# A fitted model's guesses for real and hypothetical materials (not first-principles results)

ML-r2SCAN run on SnLa4Au3Sr2 (P-4m2, tetragonal) finished: daylight through a 10 nm film = 34.1 %
ML-r2SCAN run on Au3Hf6N2O (P-3m1, trigonal) finished: daylight through a 10 nm film = 26.6 %
ML-r2SCAN run on BaRuB (P-6m2) finished: daylight through a 10 nm film = 37.2 %
ML-r2SCAN run on YAu4ZnAl2 (R-3m) finished: daylight through a 10 nm film = 27.5 %
ML-r2SCAN run on ZnPtLa (Pnma, orthorhombic) finished: daylight through a 10 nm film = 32.3 %
ML-r2SCAN run on SnPdSm (P-62m, hexagonal) finished: daylight through a 10 nm film = 26.3 %
ML-r2SCAN run on RhCeGe3 (I4mm, tetragonal) finished: daylight through a 10 nm film = 20.2 %
ML-r2SCAN run on Bi2CsF8 (C2/m, monoclinic) finished: daylight through a 10 nm film = 97 %
ML-r2SCAN run on Y2AsGa6 (P6_3mc, hexagonal) finished: daylight through a 10 nm film = 14.8 %
ML-r2SCAN run on Cu3Ag4Pd7Au10 (C2/m) finished: daylight through a 10 nm film = 31.4 %
ML-r2SCAN run on Al2Cu3 (C2/m, monoclinic) finished: daylight through a 10 nm film = 18.8 %
ML-r2SCAN run on VMg2Ga (Fm-3m) finished: daylight through a 10 nm film = 20.9 %
ML-r2SCAN run on Mg7Sr2 (R-3m, rhombohedral) finished: daylight through a 10 nm film = 33.2 %
ML-r2SCAN run on CaY2Al2Zn2P (Cmcm) finished: daylight through a 10 nm film = 28.6 %
ML-r2SCAN run on Zn6Au5Rh (P2/m, monoclinic) finished: daylight through a 10 nm film = 33.9 %
ML-r2SCAN run on SnRh2As (P2_1/m, monoclinic) finished: daylight through a 10 nm film = 21.8 %